Properties predicted by machine learning:

an ML model of a learned potential predicts that glassy (SiO₂)₀.₅₇₁(Al₂O₃)₀.₂₇₁(La₂O₃)₀.₁₅₇ has a ρ of 3.5 g/cm^3.
an ML model of a learned potential gives glassy As₂₇Te₅₈Se₁₅ a ρ of 5.3 g/cm^3.
an ML model of a learned potential gives glassy (SiO₂)₀.₇₂₄(Al₂O₃)₀.₁₄₉(TiO₂)₀.₁₂₆ a ρ of 2.4 g/cm^3.
an ML model of a learned potential predicts that glassy (SiO₂)₀.₅₈₂(Y₂O₃)₀.₁₆₃(Ta₂O₅)₀.₁₆₃(Al₂O₃)₀.₀₉₂ has a ρ of 4.4 g/cm^3.
an ML model of a learned potential predicts that glassy Si₀.₇₃Ta₀.₁₇Y₀.₁O₁.₂₃₉N₀.₅₃₁ has a ρ of 3.8 g/cm^3.
an ML model of a learned potential gives glassy (Al₂O₃)₀.₄₂₉(La₂O₃)₀.₃₅₇(SiO₂)₀.₂₁₄ a ρ of 4.4 g/cm^3.
an ML model of a learned potential gives glassy (SiO₂)₀.₇₉₈(La₂O₃)₀.₁₂₄(TiO₂)₀.₀₇₉ a ρ of 3.2 g/cm^3.
an ML model of a learned potential predicts that glassy Ga₂₂Si₃₃Te₄₅ has a ρ of 4.5 g/cm^3.
an ML model of a learned potential gives glassy Ga₂₄Si₁₉Te₃Se₅₄ a ρ of 3.9 g/cm^3.
an ML model of a learned potential predicts that amorphous Y69Sb20Ba11 oxide has a ρ of 4.8 g/cm^3.
an ML model of a learned potential gives amorphous Si0.49Mg0.29La0.16Al0.06O1.6 a ρ of 3.3 g/cm^3.
an ML model of a learned potential predicts that glassy Ga₁₀Si₂₉Te₄₀Se₂₁ has a ρ of 4.1 g/cm^3.
an ML model of a learned potential predicts that glassy Ga₈As₁₅Te₇₇ has a ρ of 5.6 g/cm^3.
an ML model of a learned potential predicts that glassy Si₃₆Sb₁₃Se₂₈S₂₃ has a ρ of 3.1 g/cm^3.
an ML model of a learned potential gives glassy (La₂O₃)₀.₄₂₆(SiO₂)₀.₄₅(Y₂O₃)₀.₁₂₄ a ρ of 5.2 g/cm^3.
an ML model of a learned potential gives glassy As₁₆Sb₁₄Te₇₀ a ρ of 5.8 g/cm^3.
an ML model of a learned potential predicts that amorphous As91Ti9 oxide has a ρ of 3.6 g/cm^3.
an ML model of a learned potential predicts that glassy (SiO₂)₀.₆₉(MgO)₀.₃₁ has a ρ of 2.4 g/cm^3.
an ML model of a learned potential gives amorphous Si73Ti22Mg5 oxynitride with 35% N a ρ of 2.9 g/cm^3.
an ML model of a learned potential predicts that glassy (SiO₂)₀.₇₉₃(Y₂O₃)₀.₁₄₉(TiO₂)₀.₀₅₇ has a ρ of 3.0 g/cm^3.
an ML model of a learned potential predicts that amorphous Y59Se41 oxide has a ρ of 4.6 g/cm^3.
an ML model of a learned potential gives glassy Ge₁₁Sb₃₄Se₃₈S₁₇ a ρ of 4.7 g/cm^3.
an ML model of a learned potential predicts that glassy Ga₈Sb₂Se₆S₈₄ has a ρ of 2.4 g/cm^3.
an ML model of a learned potential predicts that glassy (Ga₂O₃)₀.₄₆(Al₂O₃)₀.₃₄(La₂O₃)₀.₂ has a ρ of 4.4 g/cm^3.